Task: estimate the ML-r²SCAN+rVV10 result for PbIn2F8 (space group P21/c).
Answer: hole mass 5.1 m_e

Task: estimate the ML-r2SCAN meta-GGA result for Ca$_4$GdSc$_2$Nb$_4$NiO$_{20}$ (space group P$\bar{1}$).
Answer: hole mass 4.0 m_e

Task: estimate the ML-r2SCAN meta-GGA result for CaSc$_2$O$_4$ (space group Cmcm).
Answer: hole mass 2.39 m_e

Task: estimate the ML-r2SCAN meta-GGA result for Ca5Zr3F22 (space group P21212).
Answer: hole mass 23.0 m_e